Machine-learning estimates, not calculations

[ML-HSE] HfZrO4 (Pc), Mg on Zr's site next to N on O's site, an ordered alloy: pairing energy (Mg(Zr)[-2] + N(O)[+5] → (Mg(Zr)-N(O))[+3], isolated defects minus complex) = 3.34 eV
[ML-predicted HSE] diamond cubic Si (Fd3̄m), Mn in an interstitial position next to a substitutional Pt impurity: pairing energy (Pt(Si)[-1] + Mnᵢ[+1] → (Pt(Si)-Mnᵢ)[0], isolated defects minus complex) = 1.45 eV
[ML-estimated HSE] monoclinic HfO₂ (P2₁/c), Hf-site W next to Hf-site Mo: pairing energy (Mo(Hf)[0] + W(Hf)[0] → (Mo(Hf)-W(Hf))[0], isolated defects minus complex) = 0.05 eV
[ML-estimated HSE] alpha-Al₂O₃ (R3̄c), Al-site W next to O-site Cl: pairing energy (Fermi level in the middle of the gap, isolated defects minus complex) = -0.21 eV
[ML-HSE] wurtzite GaN (P63mc), Si on Ga's site next to Ta on Ga's site: pairing energy (Si(Ga)[+1] + Ta(Ga)[+1] → (Si(Ga)-Ta(Ga))[+2], isolated defects minus complex) = -0.35 eV
[ML-estimated HSE] cassiterite (SnO₂), Sn-site Si next to Sn-site Sb: pairing energy (Fermi level at the valence band maximum, isolated defects minus complex) = -0.21 eV
[ML-estimated HSE] C (Fd-3m), Bi on C's site next to interstitial Li: pairing energy (Bi(C)[+1] + Liᵢ[+1] → (Bi(C)-Liᵢ)[+2], isolated defects minus complex) = -0.31 eV
[surrogate HSE] Cu2O (Pn-3m), Be on Cu's site next to P on Cu's site: pairing energy (Fermi level at the valence band maximum, isolated defects minus complex) = -1.23 eV
[ML-predicted HSE] β-Ga₂O₃ (C2/m), N in an interstitial position next to Ga-site Sc: pairing energy (Fermi level in the middle of the gap, isolated defects minus complex) = 0.14 eV
[surrogate HSE] zincblende ZnS, Zn-site Si next to Zn-site Li: pairing energy (Li(Zn)[-1] + Si(Zn)[0] → (Li(Zn)-Si(Zn))[-1], isolated defects minus complex) = 0.2 eV
[estimated HSE] wurtzite AlN, Fe in an interstitial position next to N-site Br: pairing energy (Fermi level at the valence band maximum, isolated defects minus complex) = -2.14 eV
[ML-estimated HSE] zincblende GaAs, Mn in an interstitial position next to Ga-site Zn: pairing energy (neutral defects, isolated defects minus complex) = 1.4 eV
[surrogate HSE] 4H-SiC (P6₃mc), Si-site In next to C-site F: pairing energy (Fermi level at the valence band maximum, isolated defects minus complex) = 2.27 eV
[ML-HSE] beta-Si₃N₄, Li in an interstitial position next to Si-site Y: pairing energy (Y(Si)[-1] + Liᵢ[+1] → (Y(Si)-Liᵢ)[0], isolated defects minus complex) = 0.99 eV
[ML-predicted HSE] monoclinic ZrO₂ (P2₁/c), Zr-site Mg next to Zr-site Cd: pairing energy (neutral defects, isolated defects minus complex) = 0.96 eV
[estimated HSE] MgO (Fm-3m), N on O's site next to interstitial Fe: pairing energy (N(O)[-1] + Feᵢ[+1] → (N(O)-Feᵢ)[0], isolated defects minus complex) = 1.03 eV
[ML-HSE] 2H-WSe2 (P63/mmc), Nb on W's site next to Si on Se's site: pairing energy (Nb(W)[-1] + Si(Se)[-1] → (Nb(W)-Si(Se))[-2], isolated defects minus complex) = -0.7 eV
[ML-HSE] hexagonal BN, Li in an interstitial position next to N-site Cl: pairing energy (Cl(N)[+2] + Liᵢ[+1] → (Cl(N)-Liᵢ)[+3], isolated defects minus complex) = -1.77 eV
[ML-HSE] cubic Y₂O₃ (Ia3̄), Y-site Ge next to O-site Cl: pairing energy (Cl(O)[0] + Ge(Y)[-3] → (Cl(O)-Ge(Y))[-3], isolated defects minus complex) = 1.66 eV
[surrogate HSE] diamond-cubic Ge (Fd3̄m), Cr in an interstitial position next to a substitutional Si impurity: pairing energy (neutral defects, isolated defects minus complex) = 0.11 eV
[ML-predicted HSE] zincblende ZnSe, Se-site Te next to Se-site C: pairing energy (C(Se)[-2] + Te(Se)[0] → (C(Se)-Te(Se))[-2], isolated defects minus complex) = 0.3 eV
[ML-estimated HSE] zincblende SiGe, H in an interstitial position next to Ge-site Sc, ordered mixed crystal: pairing energy (neutral defects, isolated defects minus complex) = 1.7 eV
[surrogate HSE] alpha-SnO (P4/nmm), Li in an interstitial position next to Sn-site K: pairing energy (neutral defects, isolated defects minus complex) = 0.98 eV
[surrogate HSE] zincblende CdTe (F4̄3m), vanadium in an interstitial position next to Cd-site Y: pairing energy (Fermi level in the middle of the gap, isolated defects minus complex) = -0.14 eV
[estimated HSE] cubic Sc₂O₃ (Ia3̄), O monovacancy next to Sc-site Ti: pairing energy (Ti(Sc)[0] + V(O)[+1] → (Ti(Sc)-V(O))[+1], isolated defects minus complex) = 0.31 eV
[estimated HSE] bixbyite In₂O₃, Na in an interstitial position next to In-site Zn: pairing energy (Fermi level at the host's own trapped hole's level, isolated defects minus complex) = -0.1 eV
[ML-predicted HSE] HfSiO₄ (I4₁/amd), Si-site Ta next to O-site Cl: pairing energy (Cl(O)[+1] + Ta(Si)[-1] → (Cl(O)-Ta(Si))[0], isolated defects minus complex) = 1.43 eV